Estimated by a model fitted to DFT

With ML-predicted HSE06, we obtain for C incorporated on the Si sublattice complexed with the Ni interstitial (C_Si–Ni_i) in zinc-blende GeSi [F-43m] (ordered alloy structure) a binding energy of the complex (neutral pair from neutral constituents, positive means attraction) of 0.2 eV.

With ML-predicted r²SCAN, we obtain for Mg diffusing interstitially in zirconia [P21/c] (monoclinic, charge state 0) a migration barrier of 2.16 eV.

Calculations on Al incorporated on the Hf sublattice complexed with the N interstitial (Al_Hf–N_i) in monoclinic hafnium oxide [P21/c] with ML-HSE06 yield a binding energy of the complex (neutral pair from neutral constituents, positive means attraction) of 3.05 eV.

With ML-estimated HSE06, we obtain for Be on Al's site next to Ge on Al's site in α-Al2O3 [R-3c] a binding energy of the complex (n-type limit, EF = Ec, positive means attraction) of -0.85 eV.

With ML-predicted HSE06, we obtain for B on C's site next to Cl on C's site in 3C-SiC [F-43m] a binding energy of the complex (p-type limit, EF = Ev, positive means attraction) of 0.65 eV.

Calculations on Nb incorporated on the Ga sublattice complexed with Sn incorporated on the Ga sublattice (Nb_Ga–Sn_Ga) in IGZO [P2/m] (ordered alloy structure) with surrogate HSE06 yield a binding energy of the complex ((Nb_Ga-Sn_Ga)^+ formed from Nb_Ga^2+ + Sn_Ga^+ + 2 e⁻, positive means attraction) of -0.52 eV.

With ML-HSE06, we obtain for Hf on Ga's site next to interstitial H in CuAu-I ordered InGaAs2 [P-4m2] (an ordered alloy) (remark: shallow levels aren't counted) a (0/2+) charge transition level below the CBM of 0.15 eV.

With ML-estimated HSE06, we obtain for La on In's site next to interstitial Be in bixbyite In2O3 [Ia-3] a binding energy of the complex ((La_In-Be_i)^2+ formed from La_In^0 + Be_i^2+, positive means attraction) of 0.18 eV.

With ML-HSE06, we obtain for B incorporated on the Ga sublattice complexed with Si incorporated on the Ga sublattice (B_Ga–Si_Ga) in β-gallium oxide [C2/m] (remark: shallow levels aren't counted) a (+/2+) charge transition level above the VBM of 0.38 eV.

With ML-estimated HSE06, we obtain for B on Si's site next to Hf on Si's site in alpha-quartz SiO2 [P3221] a binding energy of the complex (neutral pair from neutral constituents, positive means attraction) of 0.52 eV.

Calculations on Ti migration by the vacancy mechanism in ZnSe [F-43m] (zinc-blende, on Zn's site, paired with a vacancy of Zn, charge 0) with estimated r²SCAN yield a migration barrier of 1.56 eV.

Calculations on B incorporated on the Si sublattice complexed with Sn incorporated on the Hf sublattice (B_Si–Sn_Hf) in zircon-type hafnium silicate with ML-predicted HSE06 (remark: shallow levels aren't counted) yield a (3-/-) charge transition level above the VBM of 5.54 eV.

Calculations on Ga incorporated on the Hf sublattice complexed with Re incorporated on the Hf sublattice (Ga_Hf–Re_Hf) in HZO [Pc] (ordered alloy structure) with surrogate HSE06 yield a binding energy of the complex ((Ga_Hf-Re_Hf)^+ formed from Ga_Hf^- + Re_Hf^2+, positive means attraction) of 0.55 eV.

Calculations on C incorporated on the Be sublattice complexed with Li incorporated on the Be sublattice (C_Be–Li_Be) in bromellite (beryllium oxide) with ML-predicted HSE06 yield a binding energy of the complex (p-type limit, EF = Ev, positive means attraction) of 0.68 eV.

With ML-r²SCAN, we obtain for vacancy-assisted diffusion of substitutional Re on N sites in titanium nitride [Fm-3m] (rock-salt) a migration barrier of 4.16 eV.

With ML-predicted HSE06, we obtain for Mo incorporated on the Zn sublattice complexed with Sn incorporated on the Zn sublattice (Mo_Zn–Sn_Zn) in wurtzite zinc oxide a binding energy of the complex (neutral pair from neutral constituents, positive means attraction) of 0.23 eV.